Machine-learning estimates, not calculations

{"compound": "ZrSiO4", "space_group": "I41/amd", "system": "interstitial As atom with charge +1, zircon-type", "method": "ML-estimated HSE06", "kinetic barrier to long-range diffusion [eV]": 0.58}
{"compound": "4H-SiC", "system": "B_C substitutional defect directly beside substitutional Se on the C site", "method": "estimated HSE06", "remark": "shallow levels aren't counted", "transition level above valence band (0/-1) [eV]": 2.92}
{"compound": "quartz-type GeO2", "system": "nearest-neighbor pair of Te substituting for O and Li substituting for Ge", "method": "ML-estimated HSE06", "binding energy for Li_Ge(-1) + Te_O(0) → Li_Ge–Te_O(-1) [eV]": 4.05}
{"compound": "tetragonal rutile SnO2", "system": "complex of B at a Sn site and a Lu atom occupying a Sn site", "method": "ML-estimated HSE06", "remark": "shallow levels aren't counted", "E(+2/+1) − E_VBM [eV]": 0.07}
{"compound": "Al2O3", "system": "Sn interstitial [+2], corundum", "method": "ML-r2SCAN", "energy barrier for diffusion (excluding formation) [eV]": 2.51}
{"compound": "monoclinic ZrO2", "system": "B_Zr-C_Zr pair", "method": "ML-HSE06", "binding energy with the Fermi level at the conduction band's bottom [eV]": 0.16}
{"compound": "C", "space_group": "Fd-3m", "system": "Au on C's site next to interstitial C", "method": "estimated HSE06", "binding energy associated with Au_C(-2) + C_i(0) → Au_C–C_i(-2) [eV]": 3.55}
{"compound": "GaN", "space_group": "P63mc", "system": "interstitially diffusing Si in charge state 0, wurtzite", "method": "estimated HSE06", "kinetic barrier to long-range diffusion [eV]": 1.16}
{"compound": "h-BN", "system": "complex of interstitial Cu and interstitial Mn", "method": "estimated HSE06", "binding energy (positive if they attract) (Cu_i(+1) + Mn_i(+1) → Cu_i–Mn_i(+2)) [eV]": -0.5}
{"compound": "wurtzite ZnO", "system": "Hf-on-Zn substitution in the first coordination shell of substitutional Mg on the Zn site", "method": "ML-HSE06", "binding energy of the pair in charge state +2 [eV]": 0.02}
{"compound": "anatase (TiO2)", "system": "Be interstitial paired with a vanadium interstitial", "method": "ML-predicted DFT-HSE06", "pair binding energy (energy cost of separating the pair) for Be_i^{2+} + vanadium_i^{3+} -> (Be_i-vanadium_i)^{5+} [eV]": -0.36}
{"compound": "beta-Si3N4", "system": "B atom occupying a Si site next to C substituting for N", "method": "surrogate HSE06", "remark": "shallow levels aren't counted", "-1/-2 level relative to the VBM [eV]": 3.25}